formula & symmetry & functional & m$_{h}$ [m0] \\
\hline
Li$_{2}$MnS$_{2}$ & I4/mmm & ML-r²SCAN+rVV10 & 1.69 \\
FrGaBr$_{3}$ & P2$_{1}$/c & ML-r²SCAN+rVV10 & 4.3 \\
Ba2Ga2O5 & Ima2 & ML-r²SCAN+U & 1.42 \\
CaBe$_{8}$N$_{6}$ & C2/m & ML-r2SCAN meta-GGA & 1.11 \\